However they are worded, all statements below give machine-learned estimates of the named method's results, not calculations or measurements. Some random noise has been added.

Density functional theory with estimated HSE06 puts the binding energy (positive if they attract) (between neutral defects) for a S–P defect pair (S(Ge)–P(Ge)) in zinc-blende Si₀.₅Ge₀.₅ (atomically ordered alloy) at 0.5 eV.
If you need the binding energy (positive if they attract) (between neutral defects) for the Au_i–C_i center in Si, estimated HSE06 gives 1.5 eV.
The predicted pair binding energy (neutral pair from neutral constituents, positive if bound) for Ru on Ge's site next to Se on Ge's site in diamond-cubic Ge (Fd-3m), using estimated HSE06, is 1.40 eV.
If estimated HSE06 is used for substitutional scandium on the germanium site adjacent to substitutional strontium on the germanium site in zinc-blende SiGe (F-43m, cubic, modeled as an ordered alloy), the resulting binding energy (positive if they attract) (between neutral defects) is 0.85 eV.
Evaluating the E_bind (energy cost of separating the pair) for neutral pair from neutral constituents for a vacancy–iron defect pair (V_Ge–Fe_Ge) in zinc-blende GeSi (alloy in an ordered configuration) with estimated HSE06 gives about 0.3 eV.
Here the pair binding energy (neutral pair from neutral constituents, > 0 is attractive) for Se on Ge's site next to interstitial Fe in zinc-blende SiGe (F-43m, an ordered alloy) is given by estimated HSE06 as 0.87 eV.
As for the Fe-Fe pair (Fe(i)–Fe(i)) in α-Ge, the pairing energy for neutral defects (positive = bound) with estimated HSE06 comes out at 1.6 eV.
With exchange and correlation described by estimated HSE06, the sequential binding energy (energy with which the preformed neutral cluster holds one further neutral interstitial) for the Ni_i defect trapped by a vacant site bordered by three N in substitutional positions in Ge is 1.30 eV.
The estimated HSE06 result for the binding energy of the complex for neutral pair from neutral constituents (isolated defects minus complex) of interstitial H next to interstitial Pd in zinc-blende SiGe (F-43m, an ordered alloy) is 1.00 eV.
For the Eb for neutral pair from neutral constituents (positive if bound) for Cr on Si's site next to Ni on Si's site in diamond cubic Si (Fd-3m), the estimated HSE06 value is about 1.06 eV.
